Estimated by a model fitted to DFT

{"formula": "bulk 2H-WSe2", "case": "migration of the gallium interstitial, charge state +1", "xc": "ML-estimated DFT (r2SCAN)", "migration barrier [eV]": 1.46}
{"formula": "SiC", "sg": "P63mc", "case": "Mo migration by the interstitial mechanism, 4H, charge +4", "xc": "ML-hybrid DFT (HSE06)", "migration barrier [eV]": 2.78}
{"formula": "diamond-cubic C", "case": "v_{C}-mediated Al_{C} diffusion, charge state +1", "xc": "ML-DFT (r2SCAN)", "migration barrier [eV]": 8.68}
{"formula": "rock-salt ZrN", "case": "migration of the boron interstitial", "xc": "surrogate DFT (r2SCAN)", "migration barrier [eV]": 1.75}
{"formula": "tetragonal ZrO2", "case": "migration of the argon interstitial, charge state 0", "xc": "ML-hybrid DFT (HSE06)", "migration barrier [eV]": 1.35}
{"formula": "CdTe", "sg": "F-43m", "case": "S migration by the vacancy mechanism, zinc-blende, on Te's site, paired with a vacancy of Te, charge +2", "xc": "estimated DFT (r2SCAN)", "migration barrier [eV]": 1.15}
{"formula": "wurtzite GaN", "case": "migration of the oxygen interstitial, charge state -2", "xc": "surrogate DFT (r2SCAN)", "migration barrier [eV]": 1.62}
{"formula": "garnet Y3Al5O12", "case": "migration of the bromine interstitial, charge state -1", "xc": "ML-estimated DFT (r2SCAN)", "migration barrier [eV]": 0.78}
{"formula": "zinc-blende ZnSe", "case": "migration of the platinum interstitial, charge state 0", "xc": "estimated hybrid DFT (HSE06)", "migration barrier [eV]": 0.69}
{"formula": "rutile TiO2", "case": "v_{Ti}-mediated Fe_{Ti} diffusion, charge state 0", "xc": "ML-predicted hybrid DFT (HSE06)", "migration barrier [eV]": 1.95}
{"formula": "fluorite-type NiSi2", "case": "v_{Ni}-mediated O_{Ni} diffusion", "xc": "surrogate DFT (r2SCAN)", "migration barrier [eV]": 2.89}
{"formula": "bixbyite Sc2O3", "case": "v_{Sc}-mediated Be_{Sc} diffusion, charge state -4", "xc": "ML-predicted hybrid DFT (HSE06)", "migration barrier [eV]": 2.12}
{"formula": "bixbyite Y2O3", "case": "migration of the cobalt interstitial, charge state +2", "xc": "ML-predicted hybrid DFT (HSE06)", "migration barrier [eV]": 1.16}
{"formula": "rutile GeO2", "case": "v_{O}-mediated S_{O} diffusion, charge state +2", "xc": "ML-estimated DFT (r2SCAN)", "migration barrier [eV]": 2.49}
{"formula": "zinc-blende GaSb", "case": "migration of the fluorine interstitial, charge state -1", "xc": "ML-DFT (r2SCAN)", "migration barrier [eV]": 0.97}
{"formula": "polar orthorhombic HfO2", "case": "migration of the selenium interstitial, charge state -2", "xc": "surrogate DFT (r2SCAN)", "migration barrier [eV]": 1.22}
{"formula": "AlAs", "sg": "F-43m", "case": "La migration by the vacancy mechanism, zinc-blende, on Al's site, paired with a vacancy of Al, charge -3", "xc": "ML-hybrid DFT (HSE06)", "migration barrier [eV]": 2.42}
{"formula": "θ-Al2O3", "case": "migration of the lutetium interstitial, charge state +3", "xc": "surrogate DFT (r2SCAN)", "migration barrier [eV]": 1.55}
{"formula": "zinc-blende ZnS", "case": "migration of the aluminum interstitial, charge state +3", "xc": "ML-DFT (r2SCAN)", "migration barrier [eV]": 1.58}
{"formula": "bulk 2H-WS2", "case": "migration of the cadmium interstitial, charge state 0", "xc": "estimated DFT (r2SCAN)", "migration barrier [eV]": 1.22}
{"formula": "diamond-cubic Ge", "case": "v_{Ge}-mediated I_{Ge} diffusion, charge state -1", "xc": "estimated DFT (r2SCAN)", "migration barrier [eV]": 1.43}
{"formula": "tetragonal SrTiO3", "case": "migration of the nickel interstitial, charge state +2", "xc": "ML-DFT (r2SCAN)", "migration barrier [eV]": 2.03}
{"formula": "fluorite-type CaF2", "case": "migration of the tin interstitial, charge state 0", "xc": "ML-predicted DFT (r2SCAN)", "migration barrier [eV]": 0.88}
{"formula": "zinc-blende BAs", "case": "migration of the molybdenum interstitial, charge state +2", "xc": "ML-estimated hybrid DFT (HSE06)", "migration barrier [eV]": 2.61}